# Surrogate-model predictions for known or invented materials (not first-principles results)

## KRb2Na3Ag3Sb3S12 (P31), (10-14) surface
ML-r2SCAN+rVV10 results
specific surface energy: 0.42 J/m2

## Mg4Au2In (R-3m), (01-12) surface
ML-PBEsol results
specific surface energy: 0.82 J/m2

## Ni6Ge3Sb (C2), (221) surface
ML-r²SCAN results
specific surface energy: 1.32 J/m2

## ZrCo2Ge (#123), (113)-oriented surface
ML-r²SCAN results
specific surface energy: 1.91 J/m2

## Mn9Co4Ga11 (#65), (310)-oriented surface
ML-r²SCAN results
specific surface energy: 1.37 J/m2

## YHf2GaN (#63), (170)-oriented surface
ML-r²SCAN results
specific surface energy: 1.79 J/m2

## Y5S4Br (#87), (100)-oriented surface
ML-r2SCAN+rVV10 results
specific surface energy: 0.85 J/m2

## hafnium(IV) carbonate (#14), (011)-oriented surface
ML-r²SCAN results
specific surface energy: 0.70 J/m2